Predictions of a model fitted to DFT for materials that may not exist.

ML-r²SCAN run on ZrOSe (P213, no. 198) finished: position of the strongest infrared absorption band = 450 cm^-1
ML-r²SCAN+rVV10 and r²SCAN run on N3S4Cl (Cmcm) finished: position of the strongest infrared absorption band = 898 cm^-1
ML-r²SCAN+U and HSE06 run on CsKCr6O10 (P21/c) finished: position of the strongest infrared absorption band = 484 cm^-1
ML-r²SCAN run on Ca2ZrHfGe2O10 (P-1, no. 2) finished: position of the strongest infrared absorption band = 562 cm^-1
ML-r²SCAN+rVV10 and r²SCAN run on Sr2SiIClF (P4/nmm, no. 129) finished: position of the strongest infrared absorption band = 226 cm^-1
ML-r²SCAN+rVV10 and PBEsol+U run on Ba2MnTeS2 (Pnma, no. 62) finished: position of the strongest infrared absorption band = 230 cm^-1
ML-r²SCAN+rVV10 and r²SCAN run on Cu2SiGaSe4 (I-4, no. 82) finished: position of the strongest infrared absorption band = 365 cm^-1
ML-r²SCAN run on SrCaGa2Si2N6 (P1, no. 1) finished: position of the strongest infrared absorption band = 761 cm^-1
ML-r²SCAN run on NaBO2 (R-3c) finished: position of the strongest infrared absorption band = 1367 cm^-1
ML-r²SCAN run on Y5LiS8 (I-4, no. 82) finished: position of the strongest infrared absorption band = 208 cm^-1
ML-r²SCAN+rVV10 and r²SCAN run on KI3 (Pnma, no. 62) finished: position of the strongest infrared absorption band = 111 cm^-1
ML-r²SCAN run on Pm3Si2As4 (P21/c, no. 14) finished: position of the strongest infrared absorption band = 344 cm^-1
ML-r²SCAN run on Cu3GaAl2Se6 (C2, no. 5) finished: position of the strongest infrared absorption band = 346 cm^-1
ML-r²SCAN+rVV10 and r²SCAN run on Na3Ga3Sn2S8 (I4/mcm) finished: position of the strongest infrared absorption band = 233 cm^-1
ML-r²SCAN run on EuB5O7F3 (Cmc21) finished: position of the strongest infrared absorption band = 1183 cm^-1
ML-r²SCAN run on Sr6Hf2Nb2Zn4O19 (P1, no. 1) finished: position of the strongest infrared absorption band = 259 cm^-1
ML-r²SCAN+U and HSE06 run on Ac2MnSn2O8 (C2/m, no. 12) finished: position of the strongest infrared absorption band = 310 cm^-1
ML-r²SCAN+U and HSE06 run on Ac4V2O9 (P-3c1, no. 165) finished: position of the strongest infrared absorption band = 305 cm^-1
ML-r²SCAN run on BLuO3 (R-3, no. 148) finished: position of the strongest infrared absorption band = 1213 cm^-1
ML-r²SCAN and HSE06 run on BaTb(PO4)2 (C2/c, no. 15) finished: position of the strongest infrared absorption band = 996 cm^-1
ML-PBEsol+U run on TiOF2 (P4/mmm, no. 123) finished: position of the strongest infrared absorption band = 276 cm^-1
ML-r²SCAN and HSE06 run on MnBSbF8 (P-4n2, no. 118) finished: position of the strongest infrared absorption band = 952 cm^-1
ML-r²SCAN run on SnBi2O3F2 (P31m, no. 157) finished: position of the strongest infrared absorption band = 250 cm^-1
ML-r²SCAN+rVV10 and r²SCAN run on LiPd(NH2)3 (P21/c, no. 14) finished: position of the strongest infrared absorption band = 1489 cm^-1